Estimates, from a fitted model

Columns: ML-estimated thermal conductivity [W/(m K)]; ML-estimated enthalpy of formation [eV/atom]; ML-estimated melting point [K]; ML-estimated polycrystalline bulk modulus [GPa]
SiNiP2 = 18.3 -0.39 1200 127
Mg2N0.2Si0.8 = 3.50 -0.28 1300 60
K2Cd2In3Sb2P3 = 1.55 -0.36 970 35.7
Ca4GdSc3O10 = 2.00 -3.65 2200 134
TiPSn = 17.8 -0.75 1400 100
ZnGe0.3Si0.7As2 = 7.6 -0.24 1200 74
Ge0.96Al0.04 = 10.0 0.00 890 69
Cs2W15O19 = 4.02 -1.65 2000 130